Surrogate-model predictions

- tetragonal Ba2PbO4 (110) deposited on rock-salt LiI (110): ML-estimated r²SCAN+rVV10 work of separation 0.77 J/m²
- cubic NbO (110) deposited on NaCl-type ThGe (100): ML-estimated r²SCAN+rVV10 work of separation 1.84 J/m²
- hexagonal Sc5Ge3 (10-10) deposited on cubic BaMoO3 (110): ML-estimated r²SCAN+rVV10 work of separation 2.93 J/m²
- Fddd TiGe2(111) on Fm-3m Mg2Sn(110): ML-estimated r²SCAN+rVV10 (remark: this method failed a lab check: work of separation) work of separation 1.11 J/m²
- oP10-CrB4 (101) deposited on rock-salt KH (100): ML-estimated r²SCAN+rVV10 (remark: this method failed a lab check: work of separation) work of separation 0.86 J/m²
- rhombohedral Bi (0001) deposited on cubic YMg (100): ML-estimated r²SCAN+rVV10 work of separation 1.79 J/m²
- bcc Nb (110) deposited on monoclinic Sc2Si2O7 (110): ML-estimated r²SCAN+rVV10 (remark: this method failed a lab check: work of separation) work of separation 1.58 J/m²
- Fm-3m CoSi2(110) on P-3m1 Ag2F(01-11): ML-estimated r²SCAN+rVV10 work of separation 1.69 J/m²
- rhombohedral LiCoO2 (0001) deposited on palmierite-type Ba3P2O8 (0001): ML-estimated r²SCAN+rVV10 work of separation 1.57 J/m²
- P63/mmc Zr(0001) on Pm-3m BaSnO3(100): ML-estimated r²SCAN+rVV10 (remark: this method failed a lab check: work of separation) work of separation 4.19 J/m²
- monoclinic Al2O3 (100) deposited on PbFCl-type BaHCl (001): ML-estimated r²SCAN+rVV10 work of separation 0.31 J/m²
- cubic FeNi3 (110) deposited on orthorhombic HfSi2 (021): ML-estimated r²SCAN+rVV10 work of separation 4.33 J/m²
- Pbam Bi2Al4O9(010) on P21/c LaTaO4(001): ML-estimated r²SCAN+rVV10 work of separation 0.96 J/m²
- trigonal GeO2 (10-10) deposited on fluorite CaF2 (111): ML-estimated r²SCAN+rVV10 work of separation 1.3 J/m²
- α-Pt2Si (101) deposited on cubic Rb2PtCl6 (111): ML-estimated r²SCAN+rVV10 (remark: this method failed a lab check: work of separation) work of separation 0.65 J/m²
- fcc Ac (111) deposited on L12 ScRh3 (111): ML-estimated r²SCAN+rVV10 work of separation 3.21 J/m²